Estimates, from a fitted model

# ML-estimated atomic volume Ω [Å³]; ML-estimated total thermal conductivity [W/(m K)]
NaPb2VO7 is 14.44 1.62
Rb2B2H10CdC8 is 12.58 1.49
Sn2Al2Pr is 25.4 27.3
Ni4Nd8Ba5O21 is 14.94 2.10
CrHSF10 is 13.02 1.26
BeF4K8N2 (No. 62) is 21.1 1.16
SmCeSn is 31.0 2.05
Nd0.3Ca4.7Ni15B4 is 13.13 29.0
NdBAg3 is 17.77 20.3
KHCl2 is 23.6 1.74
LiC5H5O3N3Br is 11.58 1.91
Ag2Pr2O2SeS is 18.78 1.40
MoH6Ho2SCl3O is 15.21 1.43
BiKCl4O12 is 15.64 1.04
ScNa2CsP2O8 is 13.56 1.90
GaKTe2 is 32.2 1.27